Estimates for ideal, clean interfaces

estimated r²SCAN+rVV10 predicts that a hexagonal CuS (0001)/α-Al (111) stack has a work of separation of 1.6 J m⁻². estimated r²SCAN+rVV10 predicts that a hexagonal PdTe (10-10)/tetragonal CaO₂ (001) stack (remark: this method failed a lab check: work of separation) has a work of separation of 0.3 J m⁻². estimated r²SCAN+rVV10 predicts that a bcc Na (100)/hexagonal Co (0001) stack has a work of separation of 1.3 J m⁻². estimated r²SCAN+rVV10 predicts that F-43m BAs(111)A on P-3m1 BaMg2P2(0001) has a work of separation of 1.1 J m⁻².